Surrogate-model predictions

## silicon, H_i defect and an interstitial Ni atom on neighbouring sites
estimated HSE06 results
equilibrium binding energy at the conduction band's bottom: 0.6 eV

## wurtzite GaN, C_N substitution next to a Te_N substitution
ML-HSE06 results
energy lowering upon pairing, C_N(-1) + Te_N(+1) → C_N–Te_N(0): 0.63 eV

## 4H-SiC, B occupying one Si site with Mg substituting for Si as its nearest neighbour
surrogate HSE06 results
binding energy (positive if they attract) (between neutral defects): 0.89 eV

## HfO2 (space group Pca21), nearest-neighbour pair of La at a site normally held by Hf and the P-on-Hf substitution
estimated HSE06 results
binding energy, neutral complex from neutral partners: 4.48 eV

## corundum (Al2O3), substitutional Nb on the Al sublattice paired with interstitial K
ML-estimated HSE06 results
neutral complex dissociation energy: 1.97 eV